## Ti3C2P (space group P63/mmc)
ML-r²SCAN results
minimum unscreened plasma energy over polarizations: 2.87 eV